Properties predicted by machine learning (not calculations).

Compound; Symmetry; System; Theory; Result
Nb3Tc; Fm-3m, no. 225; (210) surface plane; ML-r²SCAN+rVV10; surface energy γ 3.15 J/m²
Al2InGe3B3O15; P3m1, no. 156; -; ML-DD-r²SCANH with spin-orbit coupling; predicted band gap Eg 6.62 eV
I41/amd ScPO4(100) on Imma Zn2SnO4(001) [spinel (100)]; -; -; ML-r²SCAN+rVV10 with HSE06 band edges; valence band offset Ev(ScPO4) − Ev(Zn2SnO4) -1.57 eV
NaAlSeS; C2/m, no. 12; -; ML-r²SCAN+rVV10; static dielectric constant ε0 8.3